Within ML-r²SCAN+rVV10 with HSE06 band edges, W(110) deposited on In2O3(01−12) (corundum structure) is found to have an n-SBH of -0.62 eV.
a CaSb2O6(10-12) [P-31m]/NdNbO4(010) [C2/c] stack was studied in ML-r²SCAN+rVV10 with HSE06 band edges (remark: 4f levels left out), where its hole barrier from CaSb2O6 into NdNbO4 equals -0.39 eV.